Rough figures, taken from calculations and perturbed at random.

In the case of SnS on ZrNCl (remark: unreliable, as it has next to no gap), the conduction-band offset (SnS minus ZrNCl) from approximate r2SCAN+rVV10 with HSE06 band edges is 1.96 eV.
For the (Cl_O–Hᵢ) defect complex in sapphire (Al₂O₃), the approximate HSE06 hybrid DFT E_b (positive means attraction) for neutral pair from neutral constituents is 4.58 eV.
The approximate HSE06 hybrid DFT prediction for the E_mig along [0 0 1] of Pt diffusing interstitially in α-quartz GeO₂ (#152, q=0) is about 1.03 eV.
The approximate HSE06 hybrid DFT value of the (+1/0) charge transition level below the CBM for the (B_N–Be_B) defect complex in hexagonal BN (remark: B_N–Be_B(+1) may not be converged) is 3.55 eV.
Note on the (In_Si–Cuᵢ) defect complex in diamond cubic Si: E_b (positive means attraction) for neutral pair from neutral constituents with approximate HSE06 hybrid DFT is 1.8 eV.
Q: What is the approximate PBE0 E_b (positive means attraction) for Si_Hf⁻² + V_O⁻¹ → (Si_Hf-V_O)⁻³ for Si on Hf's site next to a vacancy of O in HfO2 (Pca21)? A: about 1.03 eV.
Turning to Au diffusing interstitially in hexagonal BN (#194, q=+1), the approximate HSE06 hybrid DFT migration energy barrier E_m parallel to the (0 0 1) plane amounts to about 0.35 eV.
Here the E_b (positive means attraction) for E_F at the VBM for the (As_Si–Fᵢ) defect complex in 4H-SiC is given by approximate HSE06 hybrid DFT as -0.62 eV.
The approximate HSE06 hybrid DFT value of the migration energy barrier E_m parallel to the (0 0 1) plane for P diffusing interstitially in wurtzite GaN (#186, q=-1) (remark: In r2SCAN a form with the displaced host atom further from the guest, or the host further rearranged, lies up to 0.5 eV below the lowest compact form) is 1.19 eV.
According to approximate r2SCAN+rVV10 with HSE06 band edges, the p-SBH for a hexagonal Mo₂GaC(0001) contact on orthorhombic GeAsSe(001) (remark: this method failed a lab check: a barrier's change between two metals on one substrate) equals about 1.13 eV.
The E_b (positive means attraction) for Ge_Y⁺¹ + V_Y⁺¹ → (Ge_Y-V_Y)⁺² that approximate r2SCAN meta-GGA assigns to the (Ge_Y–V_Y) defect complex in cubic Y₂O₃ (#206) (remark: Ge_Y–v_Y(+2) can rearrange into a lower defect; the host may rearrange around Ge_Y–v_Y(+2); a lower state of Ge_Y–v_Y(+2) may be missing; the host may rearrange around v_Y(+1)) is 0.36 eV.
As for the (Mg_Ga–V_Ga) defect complex in zinc-blende GaAs (#216) (remark: Mg_Ga–v_Ga(0) can rearrange into a lower defect; the host may rearrange around Mg_Ga–v_Ga(0); Mg_Ga–v_Ga can rearrange into a lower defect; v_Ga can rearrange into a lower defect), the E_b (positive means attraction) for neutral pair from neutral constituents with approximate HSE06 hybrid DFT comes out at 0.32 eV.
